rhombohedral Cu2ZnAlS4 (No. 166) by ML-r2SCAN -> plasma frequency 2.5 eV
V3B4(110) (Immm) on K3OI(100) (Pm-3m) by ML-r2SCAN+rVV10 (remark: this method failed a lab check) -> interfacial work of separation 1.8 J/m²
film of Tl(0001) on scheelite-structured CaWO4(001) by ML-r2SCAN+rVV10 with HSE06 band edges -> n-SBH 0.8 eV
amorphous Ge71S4Se17Te8 by ML-r2SCAN+rVV10 (remark: a learned potential made the glass) -> formation energy E_f 0.1 eV/atom
trigonal Na7La8Ca9 (No. 164) by ML-r2SCAN, quasi-harmonic to first order -> α_V/3 at 300 K (r2SCAN) 21 ppm/K
NiSb(10-11) (P6_3/mmc) on Co2B(101) (I4/mcm) by ML-r2SCAN+rVV10 (remark: this method failed a lab check) -> interfacial work of separation 3.5 J/m²
LaN(100) (Fm-3m) covered by YN(100) (Fm-3m) by ML-r2SCAN+rVV10 with HSE06 band edges -> valence band discontinuity ΔE_v (positive if higher in YN) -0.2 eV
Ba4YTmCo2O11 (P21/c) by ML-r2SCAN -> ε(0) 22